Estimates, from a fitted model

# ML-estimated band gap [eV]; ML-estimated enthalpy of formation ΔH_f [eV/at.]
LaO<sub>4</sub>Sb | 3.95 -2.7
MnV<sub>0.96</sub>BiAs<sub>0.04</sub>O<sub>5</sub> | 1.84 -2.0
C<sub>2</sub>CuO<sub>2</sub>S<sub>2</sub> | 1.90 -0.50
La<sub>2</sub>MnV<sub>0.99</sub>Cr<sub>0.01</sub>O<sub>6</sub> | 0.79 -3.1
Pb<sub>0.92</sub>Ba<sub>0.08</sub>O<sub>2</sub> | 1.75 -1.1
CdLiSb | 0.62 -0.44
LiRe<sub>0.4</sub>Os<sub>0.6</sub>O<sub>3</sub> | 0.34 -1.7
HgS<sub>6</sub>Si<sub>2</sub>Tl<sub>2</sub> | 2.39 -0.61
CuGa0.82In0.18S2 | 2.21 -0.71
CsCu<sub>3</sub>Ir<sub>2</sub>S<sub>5</sub> | 0.74 -0.53
RbS<sub>3</sub>SrYb | 2.81 -2.2
R-3m AgLuSe<sub>2</sub> | 1.83 -1.3
AgCl<sub>0.85</sub>F<sub>0.15</sub> | 3.00 -0.67
R-3m SSbSeTl | 1.02 -0.33
Cu<sub>0.83</sub>Ag<sub>1.17</sub>ZnSnSe<sub>4</sub> | 1.01 -0.44
S<sub>6</sub>Sb<sub>2</sub>Zn | 1.77 -0.36
P63mc Al0.8In0.2P | 2.44 -0.68
CeTl2As2Se7 | 1.22 -0.60
C<sub>3</sub>Cl<sub>14</sub>Gd<sub>8</sub>Hg<sub>3</sub>Se<sub>2</sub> | 2.73 -1.9
AgCu<sub>3</sub>S<sub>2</sub> | 1.40 -0.22
BaHgO<sub>7</sub>P<sub>2</sub> | 4.00 -2.4
Pr2Ga2MoO9 | 3.06 -2.8
Cd<sub>4</sub>CsS<sub>18</sub>Tb<sub>9</sub> | 2.38 -1.9
P6<sub>3</sub>mc Zn<sub>0.5</sub>Cd<sub>0.5</sub>O | 2.39 -1.5
Bi<sub>3</sub>Cl<sub>0.3</sub>I<sub>0.7</sub>O<sub>4</sub> | 2.62 -1.2
Ce4Te6Se3O27 | 3.39 -1.9
HfRu<sub>2</sub>Si | 0.38 -0.9
Ag<sub>2</sub>Ge<sub>2</sub>O<sub>16</sub>Te<sub>3</sub> | 2.39 -1.1
C2/c O<sub>6</sub>SeY<sub>2</sub> | 4.81 -2.7
Ti<sub>0.95</sub>Si<sub>0.05</sub>TlSe<sub>2</sub> | 0.71 -0.9
YEuAg<sub>0.05</sub>Cu<sub>0.95</sub>Se<sub>3</sub> | 1.76 -1.8
Cu<sub>6</sub>MnS<sub>10</sub>Y<sub>4</sub> | 1.80 -1.4